Estimated by a model fitted to DFT

| crystal | method | remark | result |
|---|---|---|---|
| orthorhombic lanthanum yttrium oxide (100)/tetragonal InGaAs2(001) [zincblende (100)] interface | ML-r2SCAN+rVV10 | - | ideal work of separation (W_sep) 1.08 J/m² |
| hexagonal yttrium disilicide (11-20)/orthorhombic ruthenium diboride (110) interface | ML-r2SCAN+rVV10 | - | ideal work of separation (W_sep) 2.38 J/m² |
| rhombohedral Pt3Te4(0001)/titanium dioxide (101) (P42/mnm) interface | ML-r2SCAN+rVV10 | this method failed a lab check: work of separation | ideal work of separation (W_sep) 0.35 J/m² |
| Fm-3m ZrB12(110) on Fd-3m Ca2Ta2O7(110) | ML-r2SCAN+rVV10 | this method failed a lab check: work of separation | ideal work of separation (W_sep) 1.49 J/m² |
| rhombohedral BiAlO3(11-20)/orthorhombic gadolinium scandate (100) interface | ML-r2SCAN+rVV10 | - | ideal work of separation (W_sep) 2.96 J/m² |
| C2/m Ta2Te3(20-1) on Fm-3m PrN(100) | ML-r2SCAN+rVV10 | this method failed a lab check: work of separation | ideal work of separation (W_sep) 0.61 J/m² |
| rhombohedral antimony(0001)/trigonal ThCu2P2(10-11) interface | ML-r2SCAN+rVV10 | this method failed a lab check: work of separation | ideal work of separation (W_sep) 0.61 J/m² |
| Cmcm NiB(010) on Fm-3m Al(110) | ML-r2SCAN+rVV10 | - | ideal work of separation (W_sep) 2.64 J/m² |
| R-3m Ba3As2O8(01-12) on Pnma GdGaO3(001) | ML-r2SCAN+rVV10 | - | ideal work of separation (W_sep) 1.62 J/m² |
| cubic Na3OCl(100)/tetragonal magnesium fluoride (110) interface | ML-r2SCAN+rVV10 | - | ideal work of separation (W_sep) 0.77 J/m² |
| R-3m RbLuS2(10-11) on R-3m RbHoSe2(10-14) | ML-r2SCAN+rVV10 | - | ideal work of separation (W_sep) 0.37 J/m² |
| hexagonal nickel antimonide (10-10)/tetragonal platinum manganese (110) interface | ML-r2SCAN+rVV10 | - | ideal work of separation (W_sep) 2.24 J/m² |
| Pm-3m FeCo(110) on Pmn21 TaIrTe4(001) | ML-r2SCAN+rVV10 | - | ideal work of separation (W_sep) 1.44 J/m² |
| hexagonal CoSn(10-10)/tetragonal platinum manganese (110) interface | ML-r2SCAN+rVV10 | - | ideal work of separation (W_sep) 3.56 J/m² |
| hexagonal Ti3Se4(10-10)/cubic SrPd2(111) interface | ML-r2SCAN+rVV10 | - | ideal work of separation (W_sep) 1.72 J/m² |
| hexagonal cobalt(0001)/orthorhombic LaRh(010) interface | ML-r2SCAN+rVV10 | - | ideal work of separation (W_sep) 2.57 J/m² |
| tetragonal Zr5Te4(100)/tetragonal zirconium silicon sulfide (001) interface | ML-r2SCAN+rVV10 | - | ideal work of separation (W_sep) 0.42 J/m² |
| cubic HfRu(111)/orthorhombic thallium iodide (001) interface | ML-r2SCAN+rVV10 | this method failed a lab check: work of separation | ideal work of separation (W_sep) 1.57 J/m² |
| ditantalum silicide (112) covered by platinum(001) | ML-r2SCAN+rVV10 | this method has passed no lab check, and failed one on pairs that react | separation work 5.11 J/m² |
| cubic ceria(111)/silica(110) (I-42d) interface | ML-r2SCAN+rVV10 | - | ideal work of separation (W_sep) 2.08 J/m² |
| cubic AuZn(111)/hexagonal Zr5Si3(10-11) interface | ML-r2SCAN+rVV10 | - | ideal work of separation (W_sep) 3.22 J/m² |
| cubic thorium monotelluride (110)/cubic cadmium fluoride (110) interface | ML-r2SCAN+rVV10 | this method failed a lab check: work of separation | ideal work of separation (W_sep) 1.99 J/m² |
| Pm-3n Mo3Ge(100) on P63/mmc Mo2GaC(0001) | ML-r2SCAN+rVV10 | - | ideal work of separation (W_sep) 4.68 J/m² |
| Pm-3m YZn(110) on Pm-3m FeCo(110) | ML-r2SCAN+rVV10 | - | ideal work of separation (W_sep) 3.51 J/m² |